Ta2As3 in C2/m, As_Ta–Ta_As double antisite, charge: 0 by ML-r2SCAN => E_f (close antisite pair) 4.50 eV
amorphous Sn70In20Ge10 oxide by ML-r2SCAN (remark: a learned potential made the glass) => static relative permittivity ε_r 14.5
(121)-oriented Tl3AsS4 fangite surface, from the bulk band edges by ML-HSE06 => valence band maximum below the vacuum level 5.62 eV
In0.25Al0.1875Ga0.5625As/InAs0.9375Sb0.0625 interface on In0.625Ga0.375P(001) by ML-HSE06+SOC (remark: this method failed a lab check) => band offset CBM(second layer) − CBM(first layer) -0.54 eV
Sr6FeGa(BO3)6 in R-3 by ML-r2SCAN (remark: without LO-TO splitting) => highest phonon wavenumber at q = 0 (without LO–TO splitting) 1349 cm^-1
(112)-oriented Pb15PdSe32 surface in I4 by ML-r2SCAN => surface formation energy 0.28 J m⁻²
Na2AgAs in Cmme, As antisite on the Ag site (AsAg), in the growth that favours it most by ML-r2SCAN+rVV10 with HSE06 band edges (remark: further charges may be stable) => formation energy ΔE_f with the Fermi level at the center of the bandgap 1.05 eV
CuRh2In2 in Pmmn by ML-r2SCAN => shear modulus μ 47.8 GPa
In4HfSe2S6 in R3m, native Hf interstitial (Hf(i)) by ML-HSE06 (remark: further charges may be stable) => (+/0) thermodynamic transition level above the valence band edge 1.63 eV
Ca3Al2N4 in C2/c by ML-r2SCAN => total (electronic + ionic) dielectric constant 17.3
amorphous zinc-antimony-selenium (31 at.% Zn, 21 at.% Sb and 48 at.% Se) by ML-r2SCAN with HSE06's shift (remark: a learned potential made the glass; this method failed a lab check) => estimated band gap energy by the Tauc method 1.29 eV
Sr8Hf3Ge5O24 in I41/a by ML-HSE06 => high-frequency relative permittivity 3.67
TlAg2InS4 in I-4, vacant S site (VS), in the growth that favours it most by ML-r2SCAN+rVV10 with HSE06 band edges (remark: further charges may be stable) => formation energy ΔE_f with the Fermi level at the center of the bandgap 1.20 eV
amorphous Nb30.7O54N15.2 by ML-r2SCAN+rVV10 (remark: a learned potential made the glass) => material density 4.68 g/cm^3
amorphous SiAlBON (28.1 at.% Si, 6.1 at.% Al, 3.8 at.% B, 44 at.% O and 18 at.% N) by ML-r2SCAN+rVV10 (remark: a learned potential made the glass) => material density 2.53 g/cm^3
VBrF2 in P4/mmm, neutral vacant vanadium site (Va(V)), V-rich by ML-r2SCAN+U => ΔE_f 6.39 eV